Estimated by a model fitted to DFT

## 4H-SiC, Sr_C-Sc_Si associate
ML-estimated HSE06 results
remark: shallow levels aren't counted
(1+/0) defect level above the top of the valence band: 1.38 eV

## monoclinic HfO2 (P21/c), Cu_i-Nb_Hf associate
surrogate HSE06 results
remark: shallow levels aren't counted
(3+/2+) defect level above the top of the valence band: 2.08 eV

## wurtzite GaN (P63mc), Ag on Ga's site next to interstitial H
ML-predicted HSE06 results
pair binding energy (positive if bound) for (Ag_Ga–H_i)^{1+} formed from Ag_Ga^{0} + H_i^{1+}: 0.87 eV